Estimates, from a fitted model

Exercise 4. Use the fact that the ML-estimated formation enthalpy of rubidium tetrachloropalladate(II) is -1.68 eV/atom.
Exercise 4. Use the fact that the ML-estimated formation enthalpy of Al0.13Ga1.87O3 is -2.25 eV/atom.
Exercise 4. Use the fact that the ML-estimated formation enthalpy of Sr6LaTmZn3O12 is -2.91 eV/atom.
Exercise 4. Use the fact that the ML-estimated formation enthalpy of PO2 is -2.21 eV/atom.
Exercise 4. Use the fact that the ML-estimated formation enthalpy of RbAsO2F2 (space group Pca21) is -2.24 eV/atom.
Exercise 4. Use the fact that the ML-estimated formation enthalpy of ZrZn2IrF12 is -2.68 eV/atom.
Exercise 4. Use the fact that the ML-estimated formation enthalpy of Hg2C6 is 0.59 eV/atom.
Exercise 4. Use the fact that the ML-estimated formation enthalpy of Mn2B2O2 is -1.53 eV/atom.